Throughout this document, values are a machine-learned model's estimates of what the named functional would produce, not calculations or measurements. Some random noise has been added.

As for Ag on Si's site next to F on Si's site in diamond cubic Si (Fd-3m), the pairing energy (isolated defects minus complex) for neutral defects with ML-predicted HSE06 comes out at 2.54 eV.
The ML-predicted HSE06 number for the binding energy (positive if they attract) (between neutral defects) of a vacancy of Ge next to Mg on Ge's site in diamond-cubic Ge (Fd-3m) is 2.1 eV.
The predicted binding energy (positive if they attract) (between neutral defects) for the cobalt interstitial adjacent to the hafnium interstitial (Co_i–Hf_i) in zincblende Si0.5Ge0.5 (F-43m, an ordered alloy), using ML-predicted HSE06, is 1.2 eV.
Result for a single lithium interstitial trapped by a single In3V defect in elemental silicon (remark: all defects neutral), ML-predicted HSE06 level, stepwise interstitial binding energy: about 0.93 eV.
If ML-predicted HSE06 is used for In on Ge's site next to interstitial Ru in zinc-blende SiGe (F-43m, an ordered alloy), the resulting binding energy of the complex for neutral pair from neutral constituents (positive if bound) is about 1.1 eV.
The ML-predicted HSE06 value of the interstitial detachment energy (cost of moving the added interstitial far from the cluster, all species neutral) for an interstitial hydrogen atom added to a vacancy whose nearest neighbours include three Ge in Si is 2.75 eV.
The table lists the ML-predicted HSE06 binding energy of the complex (neutral defects, energy cost of separating the pair) for Ti at a substitutional site neighboring Fe at a substitutional site in diamond-cubic germanium (Fd-3m, no. 227) as about 1.6 eV.
When substitutional scandium paired with the hydrogen interstitial (Sc_Si–H_i) in diamond cubic Si (No. 227) is treated with ML-predicted HSE06, the pair binding energy (energy released on pairing) for neutral defects is 2.6 eV.
The value we adopt for the ML-predicted HSE06 binding energy (positive if they attract) (between neutral defects) of the nickel–lanthanum complex (Ni_Si–La_Ge) in zinc-blende Si0.5Ge0.5 (F-43m, ordered alloy) is 1.9 eV.
ML-predicted HSE06 binding energy of the added interstitial for the Be4V complex in Ge after capturing one manganese atom in an interstitial position (remark: all defects neutral): about 2.4 eV.
Next is Sr on Si's site next to interstitial Mn in diamond cubic Si (Fd-3m), where ML-predicted HSE06 puts the pair binding energy (neutral pair from neutral constituents, energy released on pairing) at 2.91 eV.
